Properties predicted by machine learning for real and hypothetical materials.

At the ML-r2SCAN+rVV10 level, a pair of Pt_S and S_Pt antisite defects in PtBa₄S₃ [Cmcm, #63] (charge: 0) shows an E_f (close antisite pair) of 2.3 eV.
According to ML-DFT (r2SCAN), SnScTh [F4̄3m, #216] has a ħω_p of 2.5 eV.